These calculated values have been blurred a little, so none is exact

4H-SiC, single Al atom replacing Si as a nearest neighbour of the Ti-on-Si substitution by approximate HSE06 -> binding energy evaluated at mid-gap 0.16 eV